Estimated by a model fitted to DFT

Crystal	Symmetry	System	Functional	Remark	Result
zircon-type HfSiO4	-	Y on the Hf sublattice with Sn on the Si sublattice as its nearest neighbour	ML-HSE06	-	complex binding energy with E_F at the conduction band's bottom -0.48 eV
theta-Al2O3	C2/m	complex of a Hf_Al substitution and molybdenum substituting for aluminum	ML-HSE06	-	stabilization energy of the pair in Hf_Al(-1) + Mo_Al(0) → Hf_Al–Mo_Al(-1) 1.26 eV
cubic InP	F-43m	Mg-on-In substitution directly beside the Ga-on-P substitution	ML-predicted HSE06	-	pair binding energy at total charge +3 1.7 eV
monoclinic ZrO2	-	Ga_Zr-Li_i pair	ML-HSE06	shallow levels aren't counted	transition level above valence band (+2/+1) 0.33 eV